Surrogate-model predictions

According to estimated r2SCAN+rVV10, P42/mnm MgF2(101) on P21 Te2O5(001) has an interfacial work of separation of 0.98 J m⁻².